# Machine-learning estimates for real and hypothetical materials (not first-principles results)

We ran ML-r²SCAN on CaBeF4 in Pnma and found that its shear modulus is 32.6 GPa.

We ran ML-r²SCAN on Y3ZnC2 in #194 and found that its shear modulus is 35.5 GPa.